Surrogate-model predictions

| Compound | Symmetry | Case | Theory | Result |
|---|---|---|---|---|
| rutile SnO2 | - | one S atom in place of a host O atom in the first coordination shell of the Lu-on-Sn substitution | estimated HSE06 | E_B (neutral) 1.04 eV |
| zinc-blende GaAs | - | substitutional B on the Ga sublattice beside Ag replacing a Ga atom | surrogate HSE06 | neutral-state association energy 0.16 eV |
| InGaZnO4 | P2/m | Sr on Ga's site next to Ti on Zn's site, an ordered alloy | estimated HSE06 | binding energy (positive if they attract) (Sr_Ga(-1) + Ti_Zn(+2) → Sr_Ga–Ti_Zn(+1)) 0.77 eV |
| monoclinic HfO2 | - | Ag on the Hf sublattice directly beside the In-on-Hf substitution | ML-HSE06 | defect-pair binding energy for Ag_Hf(+1) + In_Hf(0) → Ag_Hf–In_Hf(+1) 0.65 eV |
| zircon, ZrSiO4 | - | Ge occupying one Si site and N on the O sublattice on neighbouring sites | surrogate HSE06 | complex binding energy for total charge +4 0.57 eV |
| HfZrO4 | Pc | Sc on the Zr sublattice adjacent to the Ga-on-Zr substitution, an ordered alloy | estimated HSE06 | binding energy associated with Ga_Zr(0) + Sc_Zr(0) → Ga_Zr–Sc_Zr(0) 0.8 eV |
| diamond cubic Si | Fd-3m | Mn_i-Si_i complex | surrogate HSE06 | binding energy at E_F = the conduction band's bottom 2.33 eV |
| θ-Al2O3 | - | nearest-neighbor pair of an extra, interstitial copper atom and a chromium interstitial | ML-estimated HSE06 | binding energy (positive if they attract) (Cr_i(+2) + Cu_i(+2) → Cr_i–Cu_i(+4)) -1.3 eV |
| hexagonal La2O3 | P-3m1 | Al replacing a La atom paired with P replacing an O atom | ML-estimated HSE06 | binding energy (positive if they attract) (between neutral defects) 1 eV |
| rhombohedral LaAlO3 | - | V_O-Cl_i pair | ML-estimated HSE06 | stabilization energy of the pair in v_O(+1) + Cl_i(-1) → v_O–Cl_i(0) 1.37 eV |
| sphalerite (ZnS) | - | single S atom replacing Zn adjacent to an interstitial C atom | estimated HSE06 | complex binding energy for total charge -1 2.33 eV |
| diamond (C) | - | Zn on C's site next to interstitial Na | surrogate HSE06 | pair binding energy for a Fermi level at mid-gap 3.05 eV |
| 2H-MoS2 | P63/mmc | nearest-neighbor pair of C replacing a S atom and B substituting for Mo | estimated HSE06 | binding energy (positive if they attract) (between neutral defects) 1.04 eV |
| sphalerite-type CdTe | - | Te replacing a Cd atom paired with a Cr atom at an interstitial site | ML-predicted HSE06 | charge-conserving binding energy for Te_Cd(0) + Cr_i(+1) → Te_Cd–Cr_i(+1) 0.42 eV |
| 4H-SiC | P63mc | nearest-neighbor pair of Mg substituting for C and Ga replacing a Si atom | surrogate HSE06 | binding energy, neutral complex from neutral partners 1.99 eV |
| monoclinic ZrO2 | P21/c | complex of substitutional Ca on the Zr site and one Cr atom in an interstitial position at nearest-neighbour separation | estimated HSE06 | association energy for Ca_Zr(-2) + Cr_i(+3) → Ca_Zr–Cr_i(+1) 1.83 eV |
| β-Si3N4 | - | nearest-neighbour configuration of a single Si vacancy and the V_N defect | estimated HSE06 | binding energy (attraction positive) for v_N(0) + v_Si(-2) → v_N–v_Si(-2) 4.39 eV |
| wurtzite AlN | - | W substituting for Al adjacent to interstitial H | ML-HSE06 | binding energy of the pair in charge state +4 -1.53 eV |
| quartz-type GeO2 | - | S_O-Si_Ge complex | ML-predicted HSE06 | binding energy for S_O(+1) + Si_Ge(0) → S_O–Si_Ge(+1) -0.21 eV |
| zinc-blende AlAs | F-43m | C at a site normally held by As and the Li-on-Al substitution on neighbouring sites | ML-estimated HSE06 | binding energy of the complex formed via C_As(-1) + Li_Al(-2) → C_As–Li_Al(-3) -0.94 eV |
| rock-salt MgO | - | Cd on Mg's site next to interstitial Fe | ML-estimated HSE06 | E_B (neutral) 0.3 eV |
| hafnon, HfSiO4 | - | B_Si substitution paired with substitutional Zr on the Si sublattice | surrogate HSE06 | complex binding energy for total charge -3 -0.16 eV |
| wurtzite ZnO | - | Cu on Zn's site next to K on Zn's site | ML-predicted HSE06 | association energy for Cu_Zn(+1) + K_Zn(-1) → Cu_Zn–K_Zn(0) 0.75 eV |
| diamond-cubic Ge | - | B on Ge's site next to Ba on Ge's site | ML-estimated HSE06 | binding energy of the pair in charge state +1 1.07 eV |